Surrogate-model predictions

With surrogate HSE06, we obtain for a nearest-neighbor pair of a Na_Zr substitution and La replacing a Zr atom in Hf0.5Zr0.5O2 in hafnia's polar orthorhombic form, with Hf and Zr in alternate (001) planes a neutral binding energy of 0.81 eV.
Calculations on Fe on the Al site beside Cl at an O site in alpha-Al2O3 [R-3c] with ML-predicted HSE06 yield a binding energy of the pair in charge state -1 of 1.75 eV.
Calculations on a complex of fluorine in place of one oxygen atom and strontium at an indium site in crystalline InGaZnO4, with Ga and Zn ordered in rows with estimated HSE06 (remark: shallow levels aren't counted) yield a position of the +1/0 level above the VBM of 0.17 eV.
With estimated HSE06, we obtain for the 1NN complex of a single P atom replacing Hf with one Ti atom in place of a host Hf atom in monoclinic HfO2 (remark: shallow levels aren't counted) a transition level above valence band (-2/-4) of 5.25 eV.
Calculations on the nearest-neighbour pair of S on the P sublattice and Li on the Ga sublattice in zinc-blende GaP [F-43m] with ML-estimated HSE06 yield a binding energy (positive if they attract) (Li_Ga(-1) + S_P(+1) → Li_Ga–S_P(0)) of 0.99 eV.
Calculations on N substituting Si and migrating via a Si vacancy [-1] in SiC [P63mc] (4H) with estimated r2SCAN yield a migration barrier of 6.26 eV.
With surrogate HSE06, we obtain for the nearest-neighbour pair of a single Cl interstitial and a single Ti atom replacing Hf in hafnon, HfSiO4 a pair binding energy at total charge -3 of 0.2 eV.
With ML-HSE06, we obtain for the nearest-neighbour pair of Br at a site normally held by Se and one Be atom in an interstitial position in bulk 2H-WSe2 a binding energy (Fermi level at the valence band's top) of -0.92 eV.
Calculations on Ga_int [-1] in Si (diamond-cubic) with surrogate r2SCAN yield a rate-limiting migration barrier of 0.83 eV.
Calculations on Fe on B's site next to Sn on B's site in h-BN [P63/mmc] with ML-HSE06 (remark: shallow levels aren't counted) yield a transition level above valence band (+1/0) of 2.21 eV.
With estimated HSE06, we obtain for the Cd_Ga substitutional defect adjacent to Mo occupying one Ga site in β-Ga2O3 an association energy for Cd_Ga(-1) + Mo_Ga(+1) → Cd_Ga–Mo_Ga(0) of 0.51 eV.
With ML-HSE06, we obtain for the Ge_Al-Se_N pair in wurtzite AlN (remark: shallow levels aren't counted) a 0/-1 level relative to the VBM of 5.4 eV.
With surrogate HSE06, we obtain for an extra, interstitial fluorine atom beside a lithium atom occupying a cerium site in ceria (CeO2) [Fm-3m] (remark: shallow levels aren't counted) a charge transition level (-1/-2) below the conduction band minimum of 2.3 eV.
With ML-estimated r2SCAN, we obtain for interstitial F diffusion in TaC [Fm-3m] (rock-salt) an activation energy for migration of 1.28 eV.
With estimated HSE06, we obtain for the F_N-Hf_Ga pair in wurtzite GaN (remark: shallow levels aren't counted) a +3/+1 charge-state transition energy above the VBM of 1.89 eV.
With ML-estimated HSE06, we obtain for Zr occupying one In site paired with a single N interstitial at nearest-neighbour distance in bixbyite In2O3 a binding energy for Zr_In(+1) + N_i(+1) → Zr_In–N_i(+2) of -0.05 eV.